ML estimates for materials that may not exist (not simulated directly):

[ML-r2SCAN] crystalline PtZn/amorphous ZrO2 gate stack, with 7 interfacial O atoms per nm² (remark: a learned potential made the glass; this method failed a lab check): Φm,eff = 5.35 eV
[ML-r2SCAN] crystalline TcSc/amorphous ZrO2 gate stack (remark: a learned potential made the glass; this method failed a lab check): Φm,eff = 3.54 eV